At the ML-r2SCAN level, the a-SiO2/a-HfO2 interface with B–Po oxide interlayer (cation ratio 50:50, total cation dose 10.9×10¹⁴ cm⁻²) (remark: a learned potential made the glass; this method failed a lab check; the HfO2 is largely crystalline) shows a threshold shift of -0.867 V.
At the ML-r2SCAN level, a-SiO2/a-HfO2 (oxide layer: 75% B + 25% In) (remark: a learned potential made the glass; this method failed a lab check; the HfO2 is largely crystalline) shows a threshold shift of -0.127 V.
At the ML-r2SCAN level, a-SiO2/a-HfO2 (oxide layer: 75% Sr + 25% In) (remark: a learned potential made the glass; this method failed a lab check; the HfO2 is largely crystalline) shows a threshold shift of -0.985 V.
According to ML-r2SCAN, a-SiO2/a-HfO2 (oxide layer: 75% Pm + 25% Nb) (remark: a learned potential made the glass; this method failed a lab check; the HfO2 is largely crystalline) has a threshold shift of -0.404 V.